A fitted model's guesses for materials that may not exist

Ga₂Al₃BiP₄ (space group R3m, No. 160) / ML-r2SCAN meta-GGA / electronic permittivity by r2SCAN 9.7